Approximate values from a learned model (not simulated directly):

Calculations on GeSiB5 (C2) with ML-r²SCAN yield a highest electromechanical coupling k² in the thickness-shear mode of 0.5 %. Calculations on ZnSiP₂ (#115) with ML-r2SCAN+rVV10 and r2SCAN yield a highest electromechanical coupling k² in the thickness-shear mode of 0.1 %. Calculations on Gd₂Te₂O₇ (#92) with ML-r2SCAN and HSE06 yield a highest electromechanical coupling k² in the thickness-shear mode of 0.8 %. Calculations on Cu₄ZrS₄ (#121) with ML-r2SCAN+rVV10 and r2SCAN yield a highest electromechanical coupling k² in the thickness-shear mode of 0.4 %. With ML-r2SCAN+rVV10 and r2SCAN, we obtain for K₂HgI₄ (#111) a highest electromechanical coupling k² in the thickness-shear mode of 11.0 %. With ML-r²SCAN, we obtain for SrCa3Ge4O8 (P21) a highest electromechanical coupling k² in the thickness-shear mode of 2.9 %. With ML-r2SCAN+rVV10 and r2SCAN, we obtain for Li₂MgSnTe₄ (#143) a highest electromechanical coupling k² in the thickness-shear mode of 1.0 %. Calculations on LiGaBr₄ (#112) with ML-r²SCAN yield a highest electromechanical coupling k² in the thickness-shear mode of 1.5 %.